Sc2InFe3O9 (P21) | ML-PBEsol+U | static dielectric constant: 24.1
ordered Mg0.25Hg0.75O (Pmc2_1) | ML-r2SCAN and r2SCAN+rVV10 | static dielectric constant: 13.2
VCrMnO6 (P-42_1m) | ML-r2SCAN+U and HSE06 | static dielectric constant: 39.8
CrP4O11 (P2_1/c) | ML-r2SCAN+U and HSE06 | static dielectric constant: 4.79
UCaNi2O6 (P2_1/c) | ML-r²SCAN | static dielectric constant: 14.8
Zr3Sr6Ba3Se5S10 (P-1) | ML-r2SCAN+rVV10 | static dielectric constant: 21.0
MnKI3 (P6_3/mmc) | ML-r2SCAN+U+rVV10 and HSE06 | static dielectric constant: 9.9
Cs2Si2GeBi6S15 (P222) | ML-r2SCAN and r2SCAN+rVV10 | static dielectric constant: 24.9
WMnO4 (C2/m) | ML-r²SCAN | static dielectric constant: 9.6
SbBr4O8F9 (R-3m) | ML-r2SCAN and r2SCAN+rVV10 | static dielectric constant: 6.31
SrHBr (P4/nmm) | ML-r2SCAN and r2SCAN+rVV10 | static dielectric constant: 8.3
RuSr3LiO6 (Pm) | ML-r2SCAN and HSE06 | static dielectric constant: 16.0
Ca2BeSi3Au6Se12 (P1) | ML-r2SCAN and r2SCAN+rVV10 | static dielectric constant: 10.7
C8H12MnN10O2 (Cc) | ML-r2SCAN0 | static dielectric constant: 4.14
PaCsTe2Cl (P2_1/m) | ML-r2SCAN and r2SCAN+rVV10 | static dielectric constant: 9.5
Mn2PoO6 (Pbcn) | ML-r2SCANh | static dielectric constant: 28.9